Estimated by a model fitted to DFT

With ML-predicted r2SCAN+rVV10, we obtain for a Ti9Se2 (100)/Al (100) stack a work of separation of 3.5 J/m².
With ML-predicted r2SCAN+rVV10, we obtain for an AlB2-type YSi2 (10-10)/YbSi2 (11-21) stack a work of separation of 1.7 J/m².
With ML-predicted r2SCAN+rVV10, we obtain for a Cu2ZnSnS4 (001)/TlBr (100) stack a work of separation of 0.5 J/m².
Calculations on a PtAl (100)/P (010) stack with ML-predicted r2SCAN+rVV10 (remark: this method failed a lab check: work of separation) yield a work of separation of 1.1 J/m².
With ML-predicted r2SCAN+rVV10, we obtain for Fd-3m Gd2Sn2O7(110) on C2/m SrBi2O4(100) a work of separation of 0.5 J/m².
With ML-predicted r2SCAN+rVV10, we obtain for a Sn (110)/MnAl (001) stack a work of separation of 2.6 J/m².
With ML-predicted r2SCAN+rVV10, we obtain for a VN (100)/AgAlTe2 (110) stack (remark: this method failed a lab check: work of separation) a work of separation of 0.8 J/m².
With ML-predicted r2SCAN+rVV10, we obtain for a PtSn2 (111)/cubic C (111) stack (remark: this method failed a lab check: work of separation) a work of separation of 2.6 J/m².
With ML-predicted r2SCAN+rVV10, we obtain for a CuAu3 (110)/Sr2NBr (10-14) stack (remark: this method failed a lab check: work of separation) a work of separation of 1.5 J/m².
Calculations on a Ni2Si (100)/TaSb2 (001) stack with ML-predicted r2SCAN+rVV10 yield a work of separation of 3.6 J/m².
Calculations on a Nb4O5 (100)/AgInO2 (01-12) stack with ML-predicted r2SCAN+rVV10 (remark: this method failed a lab check: work of separation) yield a work of separation of 2.4 J/m².
With ML-predicted r2SCAN+rVV10, we obtain for a RuAl (100)/Au (110) stack a work of separation of 3.4 J/m².
Calculations on a Mo2GaC (0001)/BaAl2O4 (0001) stack with ML-predicted r2SCAN+rVV10 (remark: this method failed a lab check: work of separation) yield a work of separation of 2.7 J/m².
Calculations on the interface between W (110) and Ta-terminated TaB2 (0001) with ML-predicted r2SCAN+rVV10 (remark: this method has passed no lab check, and failed one on pairs that react) yield a work of separation of 5.9 J/m².
With ML-predicted r2SCAN+rVV10, we obtain for R-3m Bi(01-12) on P-6m2 WC(11-20) a work of separation of 2.3 J/m².
With ML-predicted r2SCAN+rVV10, we obtain for a cubic CdS (100)/ZnGa2Te4 (100) stack a work of separation of 1.5 J/m².